ML estimates (not simulated directly)

Q: What does ML-DFT-HSE06 give for NiCa3GeO6 (R-3c)?
A: The estimated E_g is 4.91 eV.

Task: estimate the ML-DFT-HSE06 result for SnSm6S10 (P2_1/c) (remark: 4f levels left out).
Answer: estimated E_g 1.61 eV

Task: estimate the ML-DFT-HSE06 result for GeN3 (P4_2/nmc).
Answer: estimated E_g 2.50 eV

Q: What does ML-DFT-HSE06 give for AlZnCuTl2Te4 (R3m)?
A: The estimated E_g is 0.86 eV.

Q: What does ML-DD-r2SCANH give for PtPrF7 (P2_1/c) (remark: 4f levels left out)?
A: The estimated E_g is 7.57 eV.

Q: What does ML-DFT-HSE06 give for MnCa5Br12 (C2/m)?
A: The estimated E_g is 5.01 eV.

Task: estimate the ML-DFT-HSE06 result for Si5H7C5Br5O (P6_3/m).
Answer: estimated E_g 4.67 eV

Q: What does ML-DFT-HSE06 give for TcK3Rb2O6 (C2/m)?
A: The estimated E_g is 2.84 eV.

Q: What does ML-GW (G0W0@HSE06) give for ordered Sc2Te1.5Se1.5 (P2_1/m)?
A: The estimated E_g is 1.17 eV.

Q: What does ML-DFT-HSE06 give for GaCs6As3 (P2_1/m)?
A: The estimated E_g is 1.11 eV.

Task: estimate the ML-DFT-HSE06 result for Cr3Pd2Pt (Fddd).
Answer: estimated E_g 0.00 eV

Q: What does ML-DFT-HSE06 give for GaNaGe (F-43m)?
A: The estimated E_g is 0.26 eV.